Rough figures, taken from calculations and perturbed at random

crystal, space group, system, theory, result
ZB GaAs, -, complex formed by magnesium incorporated on the gallium sublattice and oxygen incorporated on the arsenic sublattice, approximate hybrid DFT (HSE06), (0/-1) acceptor level above the valence band 0.86 eV
wurtzite GaN, P6₃mc, complex formed by calcium incorporated on the gallium sublattice and a native gallium interstitial, approximate hybrid DFT (HSE06), (+2/0) transition level above the valence band 2.82 eV